Pt6AuB3 (110) (space group P1) / ML-RPBE / RPBE-calculated hydrogen adsorption energy ΔE_H* -0.29 eV
Sm2Tc3Ge (11-22) (space group P63/mmc) / ML-RPBE / RPBE-calculated nitrogen adsorption energy ΔE_N* -1.46 eV